Values estimated by a neural network (not calculations):

Calculations on rutile-structured TiO2(110) covered by Mg(0001) with ML-r2SCAN+rVV10 (remark: this method failed a lab check) yield a work of separation of 2.04 J m⁻².
Calculations on Y2O3(110) covered by Au(111) with ML-r2SCAN+rVV10 (remark: this method failed a lab check) yield a work of separation of 0.98 J m⁻².